Machine-learning estimates for possibly hypothetical materials (not first-principles results).

With ML-r²SCAN, we obtain for Nb36Ge64 glass (density 2.041 g/cm³) (remark: a learned potential made the glass) a DC dielectric constant of 19.5. Calculations on (La2O3)0.7(Lu2O3)0.3 glass with ML-r²SCAN (remark: a learned potential made the glass) yield a DC dielectric constant of 22.8. Calculations on amorphous Ag52Zn29La19 oxide with ML-r²SCAN (remark: a learned potential made the glass) yield a DC dielectric constant of 17.4. Calculations on Ge13Sb26Se61 glass with ML-r²SCAN (remark: a learned potential made the glass) yield a DC dielectric constant of 17.3. With ML-r²SCAN, we obtain for Ge22Se58S20 glass (remark: a learned potential made the glass) a DC dielectric constant of 6.92. With ML-r²SCAN, we obtain for amorphous Y58Ni33La9 oxide (remark: a learned potential made the glass) a DC dielectric constant of 18.4. Calculations on amorphous Al60Si29Ti11 oxide with ML-r²SCAN (remark: a learned potential made the glass) yield a DC dielectric constant of 7.8. Calculations on Si0.64Al0.36O0.91N0.607 glass with ML-r²SCAN (remark: a learned potential made the glass) yield a DC dielectric constant of 7.29. Calculations on Sn30As17Se53 glass with ML-r²SCAN (remark: a learned potential made the glass) yield a DC dielectric constant of 24.1. With ML-r²SCAN, we obtain for (TiO2)0.46(SiO2)0.391(Al2O3)0.149 glass (remark: a learned potential made the glass) a DC dielectric constant of 10.0. With ML-r²SCAN, we obtain for amorphous Si70Te30 oxide (remark: a learned potential made the glass) a DC dielectric constant of 6.85. Calculations on (Nb2O5)0.729(Ta2O5)0.14(GeO2)0.131 glass with ML-r²SCAN (remark: a learned potential made the glass) yield a DC dielectric constant of 21.5. Calculations on (HfO2)0.782(Al2O3)0.117(PbO)0.101 glass with ML-r²SCAN (remark: a learned potential made the glass) yield a DC dielectric constant of 17.6. Calculations on (MgO)0.61(SnO2)0.22(TiO2)0.17 glass with ML-r²SCAN (remark: a learned potential made the glass) yield a DC dielectric constant of 14.2. Calculations on non-crystalline Al/P-doped SiO₂ (7 cation % Al and 1 cation % P) with ML-r²SCAN (remark: a learned potential made the glass) yield a DC dielectric constant of 3.90. Calculations on (Al2O3)0.4(Li2O)0.245(B2O3)0.173(TiO2)0.182 glass with ML-r²SCAN (remark: a learned potential made the glass) yield a DC dielectric constant of 8.1. With ML-r²SCAN, we obtain for Ge18Si37Sb13Se32 glass (remark: a learned potential made the glass) a DC dielectric constant of 14.7. Calculations on Te94Se6 glass with ML-r²SCAN (remark: a learned potential made the glass) yield a DC dielectric constant of 38.6. With ML-r²SCAN, we obtain for amorphous Ga79Sn21 oxide (remark: a learned potential made the glass) a DC dielectric constant of 12.2. Calculations on W40P23H37 glass (density 2.379 g/cm³) with ML-r²SCAN (remark: a learned potential made the glass) yield a DC dielectric constant of 16.2. Calculations on (Ta2O5)0.6(SiO2)0.4 glass with ML-r²SCAN (remark: a learned potential made the glass) yield a DC dielectric constant of 13.2. With ML-r²SCAN, we obtain for amorphous La59Sc21Zr14P6 oxide (remark: a learned potential made the glass) a DC dielectric constant of 23.5. Calculations on Si0.6Y0.32Al0.08O1.055N0.497 glass with ML-r²SCAN (remark: a learned potential made the glass) yield a DC dielectric constant of 10.6. Calculations on La0.68Si0.32O1.313N0.232 glass with ML-r²SCAN (remark: a learned potential made the glass) yield a DC dielectric constant of 20.3. Calculations on amorphous Si79W13Ba8 oxynitride with 30% N with ML-r²SCAN (remark: a learned potential made the glass) yield a DC dielectric constant of 7.08. With ML-r²SCAN, we obtain for amorphous Sb34As15S41Nb10 (remark: a learned potential made the glass) a DC dielectric constant of 22.6. With ML-r²SCAN, we obtain for Ge11As40Se49 glass (remark: a learned potential made the glass) a DC dielectric constant of 10.8. With ML-r²SCAN, we obtain for La0.8Mg0.2O1.018N0.255 glass (remark: a learned potential made the glass) a DC dielectric constant of 26.2. With ML-r²SCAN, we obtain for Si0.35La0.33K0.18B0.14O1.087N0.272 glass (remark: a learned potential made the glass) a DC dielectric constant of 12.6. Calculations on amorphous In72Ti22Ga6 oxide with ML-r²SCAN (remark: a learned potential made the glass) yield a DC dielectric constant of 18.4. With ML-r²SCAN, we obtain for Si0.71Hf0.23Sc0.06O0.884N0.724 glass (remark: a learned potential made the glass) a DC dielectric constant of 9.9. Calculations on amorphous Ta79Zn21 oxide with ML-r²SCAN (remark: a learned potential made the glass) yield a DC dielectric constant of 18.5.